Estimated by a model fitted to DFT

1. tetragonal titanium trialuminide (112)/tetragonal NbIr (101) interface: ML-estimated r2SCAN+rVV10 work of separation 4.33 J/m^2
2. tetragonal NbBO4 (110)/cubic lead selenide (110) interface: ML-estimated r2SCAN+rVV10 work of separation 0.36 J/m^2
3. tetragonal cobalt distannide (101)/cubic SrMg (100) interface: ML-estimated r2SCAN+rVV10 work of separation 1.76 J/m^2
4. C2/m SrBi2O4(100) on Pmmm KAuO2(010): ML-estimated r2SCAN+rVV10 work of separation 0.21 J/m^2
5. P6/mmm NbAu2(10-10) on I4/mmm Ba2ZnN2(110): ML-estimated r2SCAN+rVV10 (remark: this method failed a lab check: work of separation) work of separation 2.8 J/m^2
6. monoclinic Ni5Ge3 (110)/orthorhombic AlGaN2 (100) [wurtzite (11-20)] interface: ML-estimated r2SCAN+rVV10 (remark: this method failed a lab check: work of separation) work of separation 1.84 J/m^2
7. P-3m1 SiTe2(10-10) on Pnma YF3(101): ML-estimated r2SCAN+rVV10 (remark: this method failed a lab check: work of separation) work of separation 0.21 J/m^2
8. orthorhombic tantalum iridium telluride (001)/orthorhombic Zr3AlN (001) interface: ML-estimated r2SCAN+rVV10 work of separation 1.49 J/m^2
9. cubic Cu3VS4 (110)/cubic ScPdSb (110) interface: ML-estimated r2SCAN+rVV10 work of separation 1.24 J/m^2
10. hexagonal lead iodide (0001) [4H polytype]/4H silicon carbide (0001)B interface: ML-estimated r2SCAN+rVV10 work of separation 0.63 J/m^2
11. orthorhombic Ir2Si (001)/rhombohedral LaCuO3 (10-14) interface: ML-estimated r2SCAN+rVV10 work of separation 3.04 J/m^2
12. tetragonal molybdenum disilicide (001)/cubic lithium iodide (100) interface: ML-estimated r2SCAN+rVV10 (remark: this method failed a lab check: work of separation) work of separation 0.33 J/m^2